{"compound": "orthorhombic Sn2Pd2TaY", "space_group": "Pmn21", "system": "Mg(Sn) center, Δμ at the growth limit of lowest defect ΔHf", "method": "ML-r2SCAN with HSE06 band edges", "remark": "further charges may be stable", "formation energy with Fermi level in mid gap [eV]": 2.16}
{"compound": "monoclinic Sr2BaTe3O12", "space_group": "P21/c", "system": "I(O) center, Δμ at the growth limit of lowest defect ΔHf", "method": "ML-r2SCAN with HSE06 band edges", "remark": "further charges may be stable", "formation energy with Fermi level in mid gap [eV]": 2.59}
{"compound": "tetragonal CaF2", "space_group": "P42/mnm", "system": "Ca(i) center, Δμ at the growth limit of lowest defect ΔHf", "method": "ML-r2SCAN with HSE06 band edges", "remark": "further charges may be stable", "formation energy with Fermi level in mid gap [eV]": -2.30}
{"compound": "monoclinic HgAg2GeTe3S", "space_group": "Cm", "system": "Mn(Ag) center", "method": "an ML model of the study of a defect (r2SCAN+rVV10, against HSE06's band edges)", "remark": "further charges may be stable", "defect's formation energy in mid-gap, under the growth that favours it [eV]": 0.44}
{"compound": "Na16MgCd7Sn7PbS32", "space_group": "P-4", "system": "N on S's site, in the growth that favours it most", "method": "ML-r2SCAN with HSE06 band edges", "remark": "further charges may be stable", "formation energy with Fermi level in mid gap [eV]": 3.84}
{"compound": "BeGeP2", "space_group": "I-42d", "system": "Ge on Be's site, in the growth that favours it most", "method": "ML-r2SCAN with HSE06 band edges", "remark": "further charges may be stable", "formation energy with Fermi level in mid gap [eV]": 0.83}
{"compound": "triclinic K2GeSe3", "space_group": "P-1", "system": "Ge(Se) center, Δμ at the growth limit of lowest defect ΔHf", "method": "ML-r2SCAN+rVV10 with HSE06 band edges", "remark": "further charges may be stable", "formation energy with Fermi level in mid gap [eV]": 1.76}
{"compound": "rhombohedral ScNaSe2", "space_group": "R-3m", "system": "Ge(Se) center", "method": "an ML model of the study of a defect (r2SCAN+rVV10, against HSE06's band edges, with one trapped carrier's self-interaction removed)", "remark": "further charges may be stable", "defect's formation energy in mid-gap, under the growth that favours it [eV]": 2.24}
{"compound": "Bi4Ge3O12", "space_group": "I-43d", "system": "Sb on Bi's site, in the growth that favours it most", "method": "ML-r2SCAN with HSE06 band edges", "remark": "further charges may be stable", "formation energy with Fermi level in mid gap [eV]": 0.44}
{"compound": "trigonal CeLaCs2Se4", "space_group": "P-3m1", "system": "Va(Se) center, Δμ at the growth limit of lowest defect ΔHf", "method": "ML-r2SCAN+rVV10 with HSE06 band edges", "remark": "further charges may be stable", "formation energy with Fermi level in mid gap [eV]": 0.62}
{"compound": "Li8Th3ZrTe12", "space_group": "C2", "system": "Te vacancy, in the growth that favours it most", "method": "ML-r2SCAN+rVV10 with HSE06 band edges", "remark": "further charges may be stable", "formation energy with Fermi level in mid gap [eV]": 1.51}
{"compound": "SrGa2O4", "space_group": "P21/c", "system": "Mg on Ga's site", "method": "an ML model of the study of a defect (r2SCAN, against HSE06's band edges)", "remark": "further charges may be stable", "defect's formation energy in mid-gap, under the growth that favours it [eV]": 1.12}